# Surrogate-model predictions for real and hypothetical materials (not simulated directly)

crystal; space group; method; cohesive energy [eV/atom]
Mg6Ni3CdZn2Sb3Te6; P3m1; ML-r2SCAN+rVV10; 3.13
Cu2MoO7Se; No. 14; ML-r2SCAN+rVV10; 4.66
Cu3Sr2O4Cl2; No. 2; ML-DFT-r2SCAN; 4.39
Ir6NbZr; No. 139; ML-DFT-r2SCAN; 7.59